Estimates from a network trained on simulations for known or invented materials.

We ran ML-r²SCAN with HSE06 band edges on Hf on Sc's site in Y3ScO6 (space group Cmc21) (in the growth that favours it most) (remark: further charges may be stable) and found that its defect formation energy with EF halfway between the VBM and CBM is -1.37 eV.
When Cr on Li's site in LiNbO3 (space group R-3) (in the growth that favours it most) is calculated with ML-r²SCAN with HSE06 band edges (remark: further charges may be stable), the defect formation energy with EF halfway between the VBM and CBM is -1.45 eV.
We ran ML-r²SCAN with HSE06 band edges on the H(i) defect in beta-barium aluminum pentafluoride (in the growth that favours it most) (remark: further charges may be stable) and found that its defect formation energy with EF halfway between the VBM and CBM is 1.34 eV.
When the I(Te) defect in BiSiTe3 (space group R-3) (in the growth that favours it most) is calculated with ML-r²SCAN+rVV10 with HSE06 band edges (remark: further charges may be stable), the defect formation energy with EF halfway between the VBM and CBM is 1.13 eV.